At the ML-HSE06 level, a (01-12) slab of BaZnS2 (#152) (from the bulk band edges) shows an ionization potential of 5.95 eV.
At the ML-r²SCAN+U level, Fe7Si4Ge3B6O32 (#2) (remark: without LO-TO splitting) shows a highest phonon wavenumber at q = 0 (without LO–TO splitting) of 1238 cm-1.
According to ML-PBEsol + SOC, La4NiSn4Pd7 (#82) has a bulk resistivity at room temperature of 115 μΩ-cm.
At the ML-r²SCAN+U level, a neutral oxygen monovacancy in La2ZrScCdCo2O11 (#9) (O-rich conditions) shows an energy of formation of 1.73 eV.
According to ML-r²SCAN, Al10Mo (Immm) has an ωp of 4.67 eV.
At the ML-HSE06 level, Co3I4O6F6 (#146) shows a clamped-ion dielectric permittivity ε(∞) of 3.17.
At the ML-HSE06 level, a (111) slab of CaSc2S4 (#63) (from the bulk band edges) shows an ionization potential of 6.30 eV.
At the ML model of the study of adsorption in HSE06 (starting from r²SCAN's structures) level, the (100) surface of Ga6Ni (P-1) shows a ΔE_Cl* (HSE06) of -0.75 eV.
At the ML-r²SCAN level, a (111) slab of Y2IrAu (#123) shows an electron work function of 3.27 eV.
At the ML-r²SCAN level, ZrB2 on AlP(001) shows an interface energy of 1.64 J/m^2.
According to ML-r²SCAN, WAl on amorphous HfO2 (remark: a learned potential made the glass) has an unrelaxed Wad of 2.22 J/m^2.
At the ML-r²SCAN level, Zr34C66 glass (2.236 g/cm3) (remark: a learned potential made the glass) shows a static dielectric constant of 17.8.